Estimates, from a fitted model

For each compound: ML-estimated atomic volume [Å³]; ML-estimated bulk modulus K [gigapascals]; ML-estimated formation enthalpy [eV per atom]; ML-estimated thermal conductivity [W m⁻¹ K⁻¹]; ML-estimated highest zone-centre phonon frequency [cm⁻¹]
LaNaP4O12 | 13.16 64 -2.79 2.34 1200
CuEuGe2 | 19.92 69 -0.53 11.8 240
Li0.98Ag0.02FeAsHO5 | 10.35 79 -1.65 3.76 1800
ReNa2Cl6 | 25.1 18 -1.40 1.03 360
CrTeMnO6 | 10.64 180 -1.77 8.8 780
BIr9O2F6 | 12.96 190 -0.64 7.4 840
K6Ho21Se34Cl | 28.0 43 -2.05 1.47 220
Tl3SeI (R3) | 33.8 19 -0.45 0.318 130
Ca2CuP2H2O9 | 10.75 77 -2.43 2.53 2300
SnNi10Sb3 | 13.59 160 -0.26 18.7 280
CeBrO | 21.3 53 -3.29 2.46 410
SrAl3TeAu7 | 19.45 100 -0.48 14.0 270
HfPtO | 13.76 240 -2.06 11.2 450
MgInGaSe4 | 26.5 36 -0.92 1.79 300
Rh2Pd | 14.09 240 0.02 106 230
Tb4H2O2NTeBr | 17.75 71 -2.26 2.05 1100